Estimates, from a fitted model

For each compound: ML-estimated C11 [GPa]; ML-estimated heat of formation [eV/atom]; ML-estimated Young's modulus [gigapascals]; ML-estimated fusion temperature [kelvin]
La3.6Ge0.4: 47 -0.29 41.4 1213
Ga3Na3As4S16: 43 -0.61 31.3 802
Ti0.9V0.1: 150 -0.01 101 1603
WY: 160 0.14 105 1980
Fe0.88Cr0.12: 210 0.02 201 1594
NaCr3Cl10: 44 -1.49 30.3 752
Sb1.75As0.25: 90 -0.04 60 796
Al2Zn3Ge3O12: 270 -2.36 209 1762